W (110) deposited on ZrO2 (−111) (baddeleyite type); ML-r2SCAN+rVV10 (remark: this method failed a lab check); ideal work of separation (W_sep): 1.85 J/m²
Ca (001) deposited on rhombohedral perovskite-type LaAlO3 (10−10); ML-r2SCAN+rVV10 (remark: this method failed a lab check); ideal work of separation (W_sep): 1.17 J/m²
Sn (100) deposited on wolframite-type MgWO4 (010); ML-r2SCAN+rVV10 (remark: this method failed a lab check); ideal work of separation (W_sep): 0.38 J/m²
Mo (110) deposited on anti-CdI2-type Nb2C (01−11); ML-r2SCAN+rVV10 (remark: this method failed a lab check); ideal work of separation (W_sep): 4.53 J/m²
Fe (110) deposited on Ti-terminated 211 MAX-type Ti2AlN (0001); ML-r2SCAN+rVV10 (remark: this method failed a lab check); ideal work of separation (W_sep): 5.16 J/m²
Os (0001) deposited on fluorite-type BaF2 (111); ML-r2SCAN+rVV10 (remark: this method failed a lab check); ideal work of separation (W_sep): 0.59 J/m²
Cu (001) deposited on Al-terminated 211 MAX-type Ta2AlC (0001); ML-r2SCAN+rVV10 (remark: this method failed a lab check); ideal work of separation (W_sep): 3.73 J/m²
Ru (0001) deposited on ruthenium diboride-type RuB2 (110); ML-r2SCAN+rVV10 (remark: this method failed a lab check); ideal work of separation (W_sep): 4.80 J/m²
Ru (0001) deposited on orthorhombic perovskite-type LaScO3 (001); ML-r2SCAN+rVV10 (remark: this method failed a lab check); ideal work of separation (W_sep): 1.72 J/m²
Cu3Au (111) deposited on ZrO2 (101) (tetragonal zirconia type); ML-r2SCAN+rVV10 (remark: this method failed a lab check); ideal work of separation (W_sep): 0.85 J/m²
Mg (0001) deposited on B-type pentoxide-type Nb2O5 (100); ML-r2SCAN+rVV10 (remark: this method failed a lab check); ideal work of separation (W_sep): 1.61 J/m²
Rh(001) on TaSi2(11−21) (C40 structure); ML-r2SCAN+rVV10 (remark: this method failed a lab check); ideal work of separation (W_sep): 5.34 J/m²